# Predictions of a model fitted to DFT for possibly hypothetical materials (not calculations)

When triclinic BaNiB2O5 [P1, No. 1] is calculated with ML-r2SCAN+U, the predicted band gap is 3.32 eV. We ran ML-r²SCAN on Ca2Pt5P2 [P4/mmm] and found that its predicted band gap is 0.00 eV. When tetragonal InCo4SbPd11 [P4/nmm, No. 129] is calculated with ML-r²SCAN, the predicted band gap is 0.00 eV. We ran ML-r²SCAN on Sc2In2S3Se [R3m] and found that its predicted band gap is 0.48 eV. We ran ML-r²SCAN on tetragonal W2CoIr9 [P4/mmm, No. 123] and found that its predicted band gap is 0.00 eV. When tetragonal Ba2IrPtGe [P4/nmm, No. 129] is calculated with ML-r²SCAN, the predicted band gap is 0.00 eV. When Hf3Ni7P4 [C2/m] is calculated with ML-r²SCAN, the predicted band gap is 0.00 eV. When orthorhombic Cs2SrSiO4 [Pca21, No. 29] is calculated with ML-r²SCAN, the predicted band gap is 4.25 eV. When monoclinic CuMnS4 [C2/m, No. 12] is calculated with ML-r2SCAN+rVV10, the predicted band gap is 0.00 eV. When trigonal Si8HgAs5Se2 [P-3m1, No. 164] is calculated with ML-r2SCAN+rVV10, the predicted band gap is 0.44 eV. When triclinic B2W2O9 [P-1, No. 2] is calculated with ML-r²SCAN, the predicted band gap is 2.61 eV. When BaAs2F12 [C2] is calculated with ML-r2SCAN+rVV10, the predicted band gap is 6.50 eV.